- a-Mo77Ta16N7: ML-r2SCAN meta-GGA (remark: a learned potential made the glass; the modulus is about 15% above a fully relaxed glass's) Young modulus 174 GPa
- amorphous 74ZrO2–26PbO (mol%): ML-r2SCAN+rVV10 (remark: a learned potential made the glass) Young modulus 90 GPa
- amorphous Hf52B43Sc5 oxide: ML-r2SCAN+rVV10 (remark: a learned potential made the glass) Young modulus 109 GPa
- a-W34B58Al8: ML-r2SCAN meta-GGA (remark: a learned potential made the glass; the modulus is about 15% above a fully relaxed glass's) Young modulus 269 GPa
- amorphous 29.9Ta2O5–40.3ZrO2–29.9SnO2 (mol%): ML-r2SCAN+rVV10 (remark: a learned potential made the glass) Young modulus 112 GPa
- amorphous 75BaO–25Al2O3 (mol%): ML-r2SCAN+rVV10 (remark: a learned potential made the glass) Young modulus 54 GPa
- amorphous 92.5SiO2–7.5Nb2O5 (mol%): ML-r2SCAN+rVV10 (remark: a learned potential made the glass) Young modulus 62 GPa
- amorphous 78.5BaO–7.5Al2O3–7.5SrO–6.5TiO2 (mol%): ML-r2SCAN+rVV10 (remark: a learned potential made the glass) Young modulus 44.7 GPa
- amorphous 56.1TiO2–26.6Ta2O5–17.3Ga2O3 (mol%): ML-r2SCAN+rVV10 (remark: a learned potential made the glass) Young modulus 100 GPa
- a-Sb22Sn11Se60S7: ML-r2SCAN+rVV10 (remark: a learned potential made the glass) Young modulus 20.2 GPa
- amorphous 90Al2O3–10Nb2O5 (mol%): ML-r2SCAN+rVV10 (remark: a learned potential made the glass) Young modulus 157 GPa
- amorphous 57.1SiO2–14.3Na2O–28.6SrO (mol%): ML-r2SCAN+rVV10 (remark: a learned potential made the glass) Young modulus 57 GPa
- a-Hf82B14H4 (ρ = 2.435 g/cm³): ML-r2SCAN+rVV10 (remark: a learned potential made the glass) Young modulus 112 GPa
- amorphous 27.4Al2O3–43.3SiO2–29.3MgO (mol%): ML-r2SCAN+rVV10 (remark: a learned potential made the glass) Young modulus 108 GPa
- a-Ge23Sn3Se74: ML-r2SCAN+rVV10 (remark: a learned potential made the glass) Young modulus 13.6 GPa
- amorphous 56.2Nb2O5–43.8TiO2 (mol%): ML-r2SCAN+rVV10 (remark: a learned potential made the glass) Young modulus 78 GPa
- a-B58Ta21H21 (ρ = 2.021 g/cm³): ML-r2SCAN+rVV10 (remark: a learned potential made the glass) Young modulus 213 GPa
- amorphous 60.2HfO2–20.5Sc2O3–19.3ZrO2 (mol%): ML-r2SCAN+rVV10 (remark: a learned potential made the glass) Young modulus 145 GPa
- amorphous 37.9Ta2O5–53.8WO3–8.3HfO2 (mol%): ML-r2SCAN+rVV10 (remark: a learned potential made the glass) Young modulus 61 GPa
- amorphous W50Nb32Pd13Zr5: ML-r2SCAN meta-GGA (remark: a learned potential made the glass; the modulus is about 15% above a fully relaxed glass's) Young modulus 151 GPa
- Fe89Y8C3 metallic glass: ML-r2SCAN meta-GGA (remark: a learned potential made the glass; the modulus is about 15% above a fully relaxed glass's) Young modulus 120 GPa
- amorphous Zr45Si37Al18 oxide: ML-r2SCAN+rVV10 (remark: a learned potential made the glass) Young modulus 102 GPa
- a-In12Sb2Te46Si40: ML-r2SCAN+rVV10 (remark: a learned potential made the glass) Young modulus 29.1 GPa
- amorphous 81.7TiO2–18.3Al2O3 (mol%): ML-r2SCAN+rVV10 (remark: a learned potential made the glass) Young modulus 136 GPa